Surrogate-model predictions

{"formula": "rhombohedral RbDyS2(10-14) covered by rhombohedral ZnPtF6(01-12)", "xc": "ML-predicted r²SCAN+rVV10", "ideal work of separation [J/m2]": 0.67}
{"formula": "monoclinic ZrSe3(001) covered by cubic SrHg(110)", "xc": "ML-predicted r²SCAN+rVV10", "remark": "this method failed a lab check: work of separation", "ideal work of separation [J/m2]": 1.67}
{"formula": "I4/mmm NbPd3(112) on R-3c Al2O3(0001)", "xc": "ML-predicted r²SCAN+rVV10", "remark": "this method failed a lab check: work of separation", "ideal work of separation [J/m2]": 1.72}
{"formula": "P63/mmc PtSn(10-11) on P63/mmc NbSe2(0001)", "xc": "ML-predicted r²SCAN+rVV10", "ideal work of separation [J/m2]": 1.17}
{"formula": "cubic Ag2O(100) covered by hexagonal TaB2(10-12)", "xc": "ML-predicted r²SCAN+rVV10", "remark": "this method failed a lab check: work of separation", "ideal work of separation [J/m2]": 3.99}
{"formula": "hexagonal ZnO(10-10) covered by cubic Cu(100)", "xc": "ML-predicted r²SCAN+rVV10", "remark": "this method failed a lab check: work of separation", "ideal work of separation [J/m2]": 1.69}
{"formula": "I4/mcm V5Si3(100) on I41md NbP(001)", "xc": "ML-predicted r²SCAN+rVV10", "ideal work of separation [J/m2]": 5.78}
{"formula": "cubic GaSb(110) covered by orthorhombic GeSe(001)", "xc": "ML-predicted r²SCAN+rVV10", "ideal work of separation [J/m2]": 0.42}
{"formula": "P63/mmc WB2(0001) on P63/mmc Mg(10-11)", "xc": "ML-predicted r²SCAN+rVV10", "ideal work of separation [J/m2]": 3.08}
{"formula": "cubic ScPt3(100) covered by cubic YPt3(110)", "xc": "ML-predicted r²SCAN+rVV10", "ideal work of separation [J/m2]": 4.25}
{"formula": "Fd-3m LaNi2(111) on Pm-3m HoHg(100)", "xc": "ML-predicted r²SCAN+rVV10", "ideal work of separation [J/m2]": 2.59}
{"formula": "orthorhombic BiF3(101) covered by orthorhombic PtSi(101)", "xc": "ML-predicted r²SCAN+rVV10", "remark": "this method failed a lab check: work of separation", "ideal work of separation [J/m2]": 0.63}
{"formula": "orthorhombic BaCu2S2(001) covered by tetragonal MoSi2(110)", "xc": "ML-predicted r²SCAN+rVV10", "remark": "this method failed a lab check: work of separation", "ideal work of separation [J/m2]": 2.08}
{"formula": "orthorhombic ZrO2(100) covered by monoclinic TaON(100)", "xc": "ML-predicted r²SCAN+rVV10", "ideal work of separation [J/m2]": 3.02}
{"formula": "orthorhombic ZnSiN2(010) covered by hexagonal Nb2GaC(0001)", "xc": "ML-predicted r²SCAN+rVV10", "remark": "this method failed a lab check: work of separation", "ideal work of separation [J/m2]": 3.59}
{"formula": "rhombohedral NaInSe2(10-14) covered by rhombohedral KLuS2(10-14)", "xc": "ML-predicted r²SCAN+rVV10", "ideal work of separation [J/m2]": 0.89}
{"formula": "rhombohedral RbHoSe2(0001) covered by monoclinic Pt6Si5(001)", "xc": "ML-predicted r²SCAN+rVV10", "remark": "this method failed a lab check: work of separation", "ideal work of separation [J/m2]": 0.36}
{"formula": "tetragonal AgGaS2(101) covered by cubic TbHg(110)", "xc": "ML-predicted r²SCAN+rVV10", "remark": "this method failed a lab check: work of separation", "ideal work of separation [J/m2]": 1.85}
{"formula": "rhombohedral InSe(0001) covered by hexagonal Be(10-11)", "xc": "ML-predicted r²SCAN+rVV10", "remark": "this method failed a lab check: work of separation", "ideal work of separation [J/m2]": 0.27}
{"formula": "Pnnm CuSe2(010) on P21212 Pd7Se4(010)", "xc": "ML-predicted r²SCAN+rVV10", "ideal work of separation [J/m2]": 1.29}
{"formula": "Pa-3 FeS2(100) on I41/a SrZnF4(001)", "xc": "ML-predicted r²SCAN+rVV10", "ideal work of separation [J/m2]": 1.15}
{"formula": "cubic NdTe(100) covered by hexagonal SrAg5(10-10)", "xc": "ML-predicted r²SCAN+rVV10", "ideal work of separation [J/m2]": 1.1}
{"formula": "cubic PdGa(111) covered by hexagonal CrSb(0001)", "xc": "ML-predicted r²SCAN+rVV10", "ideal work of separation [J/m2]": 2.67}
{"formula": "W-terminated W2B(001) covered by Zr(0001)", "xc": "ML-predicted r²SCAN+rVV10", "remark": "this method has passed no lab check, and failed one on pairs that react", "ideal work of separation [J/m2]": 5.02}
{"formula": "cubic GaP(100) covered by orthorhombic RbO(011)", "xc": "ML-predicted r²SCAN+rVV10", "ideal work of separation [J/m2]": 0.46}
{"formula": "tetragonal TlInTe2(110) covered by trigonal MgBe2N2(10-11)", "xc": "ML-predicted r²SCAN+rVV10", "ideal work of separation [J/m2]": 0.38}
{"formula": "cubic Li(100) covered by cubic ScRh3(100)", "xc": "ML-predicted r²SCAN+rVV10", "ideal work of separation [J/m2]": 3.03}
{"formula": "Fd-3m TiW(100) [bcc (100)] on Fm-3m Ac(100)", "xc": "ML-predicted r²SCAN+rVV10", "ideal work of separation [J/m2]": 2.05}
{"formula": "Pm-3m ScAl3(110) on P6/mmm BaAg5(0001)", "xc": "ML-predicted r²SCAN+rVV10", "ideal work of separation [J/m2]": 1.97}
{"formula": "rhombohedral BaNiF6(10-10) covered by tetragonal Mo5Si3(110)", "xc": "ML-predicted r²SCAN+rVV10", "remark": "this method failed a lab check: work of separation", "ideal work of separation [J/m2]": 2.72}
{"formula": "cubic HoRh(110) covered by hexagonal MoP(10-10)", "xc": "ML-predicted r²SCAN+rVV10", "ideal work of separation [J/m2]": 3.39}
{"formula": "cubic TiW(100) [bcc (100)] covered by cubic TmIn3(100)", "xc": "ML-predicted r²SCAN+rVV10", "ideal work of separation [J/m2]": 3.43}